Approximate values from a learned model for materials that may not exist (not calculations).

* W₆C₅ (space group Pc, no. 7): ML-DFT (r2SCAN) plasma energy in r2SCAN 2.64 eV